A fitted model's guesses for possibly hypothetical materials.

ML-r2SCAN predicts that Zn$_{2}$O (P$\bar{4}$m2) has a bulk elastic modulus of 92 GPa. ML-HSE06 + SOC gives the Cd$_{0.5}$Hg$_{0.5}$S/MgSe$_{0.6875}$S$_{0.3125}$ interface on In$_{0.375}$Al$_{0.625}$As(001) (remark: this method failed a lab check) a valence band lineup (Hg$_{0.5}$Cd$_{0.5}$S measured from MgS$_{0.3125}$Se$_{0.6875}$) of 0.68 eV. ML-r2SCAN gives Hf$_{2}$BaSb (Imma) a heat of formation of -0.47 eV/atom. ML-r2SCANh gives Rb$_{4}$MnCu$_{2}$As$_{2}$O$_{10}$ (P2$_{1}$2$_{1}$2$_{1}$) a static dielectric constant κ of 7.8. ML-r2SCAN predicts that crystalline MoZrC$_{2}$ on an a-HfSiO$_{4}$ substrate, with 7 interfacial O atoms per nm² (remark: a learned potential made the glass) has a rigid work of separation of 1.59 J/m^2. ML-r2SCAN predicts that the (100) face of MnIn$_{2}$Ir$_{2}$O$_{12}$ (Pbcn) has a VBM depth below vacuum of 6.91 eV. an ML model of the study of adsorption in HSE06+D4 (starting from r2SCAN's structures) predicts that the (10$\bar{1}$) face of La$_{2}$PdGa (P2$_{1}$/m) has an energy change on sulfur adsorption using the HSE06 hybrid functional with Grimme's D4 dispersion of -3.34 eV. ML-r2SCAN+rVV10 gives Ca$_{2}$Sn$_{2}$Pb$_{2}$Se$_{9}$ (C2/c) a r2SCAN-BTE orientationally averaged lattice thermal conductivity at room temperature in the isotopically pure limit of 0.56 W/m-K. ML-r2SCAN with HSE06's shift predicts that amorphous tantalum-antimony-selenium (9 at.% Ta, 22 at.% Sb and 69 at.% Se) (remark: a learned potential made the glass; this method failed a lab check) has a predicted Tauc gap energy E$_{T}$ of 1.33 eV. an ML model of a dielectric-dependent hybrid + SOC predicts that the KNbO$_{3}$/BaTi$_{0.5}$Zr$_{0.5}$O$_{3}$ interface on SrTiO$_{3}$(001) (remark: this method failed a lab check) has a valence band lineup (KNbO$_{3}$ measured from BaZr$_{0.5}$Ti$_{0.5}$O$_{3}$) of 0.01 eV. ML-r2SCAN gives amorphous In59Zn23Sn18 oxide (remark: a learned potential made the glass) a DC dielectric constant of 15.6. ML-r2SCAN+U predicts that CoCrO$_{3}$ (R$\bar{3}$) has a predicted E$_{gap}$ of 2.28 eV. ML-HSE06 gives NiGa$_{3}$P$_{2}$S$_{2}$ (Pmc2$_{1}$) a predicted E$_{gap}$ of 0.87 eV. ML-r2SCAN+rVV10 predicts that Ca$_{2}$YKGe$_{4}$ (P2/m) (remark: without LO-TO splitting) has a highest Γ-point phonon frequency of 247 cm-1. ML-HSE06 predicts that Sc$_{2}$Te$_{5}$ (Cmcm) has a predicted E$_{gap}$ of 0.00 eV. ML-r2SCAN+rVV10 with HSE06 band edges predicts that a film of Cr(110) on YF$_{3}$(111) (β-YF3 type) has an n-SBH of 3.52 eV.